ML-DFT-r2SCAN predicts that chalcocyanite (CuSO4) has a Poisson's coefficient ν of 0.270.
ML-r2SCAN+U gives MnSe2O5 [Pbcn] a Poisson's coefficient ν of 0.294.
ML-DFT-r2SCAN gives VCo6Cu2 [C2/m] a Poisson's coefficient ν of 0.305.
ML-DFT-r2SCAN predicts that Zr3NiIr2In2Mg [Amm2] has a Poisson's coefficient ν of 0.330.
ML-DFT-r2SCAN gives SrLa2Ga6 [P6/mmm] a Poisson's coefficient ν of 0.191.
ML-r2SCAN+U gives PoCrGeO6 [P42nm] a Poisson's coefficient ν of 0.291.
ML-DFT-r2SCAN predicts that Cr2NiCo [Pmmm] has a Poisson's coefficient ν of 0.226.
ML-DFT-r2SCAN predicts that Mg2V2Co2CuAg [P1] has a Poisson's coefficient ν of 0.283.
ML-DFT-r2SCAN gives Sr2TiSe3F2 [Pnma] a Poisson's coefficient ν of 0.266.
ML-DFT-r2SCAN predicts that YbCdSb [Cccm] has a Poisson's coefficient ν of 0.259.
ML-DFT-r2SCAN gives Mg3Rh2AlSn3 [P-3m1] a Poisson's coefficient ν of 0.316.
ML-DFT-r2SCAN gives Zr5Ru4Rh [R-3m] a Poisson's coefficient ν of 0.325.